According to ML-r2SCAN, LiBe3Cu2Pd7 intermetallic (space group Im-3m) has a ħω_p of 5.47 eV.
According to ML-r2SCAN, ZnTa2PdMg2Sc2 (space group P-4m2) has a ħω_p of 2.70 eV.
At the ML-r2SCAN level, NbGa2Al2 intermetallic (space group P4/mbm) shows a ħω_p of 4.54 eV.
According to ML-r2SCAN, TaRhMn intermetallic (space group Ama2) has a ħω_p of 2.01 eV.
According to ML-r2SCAN, YMn2VCo4Pd8 (space group C2/m) has a ħω_p of 3.14 eV.
According to ML-r2SCAN, Zn6Ga2Ni3Ge4Rh10 (space group P-6m2) has a ħω_p of 3.68 eV.
At the ML-r2SCAN level, palladium copper arsenide (Pd4CuAs2) (space group P4/mmm) shows a ħω_p of 5.28 eV.
According to ML-r2SCAN, Ce2Pd4CuGe3 (space group P-4m2) has a ħω_p of 3.33 eV.
At the ML-r2SCAN level, ordered PdIn0.25Ga0.75 (space group R3) shows a ħω_p of 4.67 eV.
At the ML-r2SCAN level, lanthanum aluminum zinc silicide (La13Al3Zn9Si7) (space group P3m1) shows a ħω_p of 1.49 eV.
At the ML-r2SCAN level, YAgSn intermetallic (space group P63mc) shows a ħω_p of 1.79 eV.
At the ML-r2SCAN level, Sr2FeCoAs2 (space group P42/mnm) shows a ħω_p of 1.24 eV.
According to ML-r2SCAN, nickel gold antimonide (NiAuSb4) (space group P21/c) has a ħω_p of 4.04 eV.
At the ML-r2SCAN level, Li2Tl25Pb3 intermetallic (space group Cmmm) shows a ħω_p of 4.53 eV.
According to ML-r2SCAN, Sr2Pd3In intermetallic (space group P63/mmc) has a ħω_p of 3.54 eV.
At the ML-r2SCAN level, chromium ruthenium boride (CrRuB3) (space group P4/mbm) shows a ħω_p of 3.19 eV.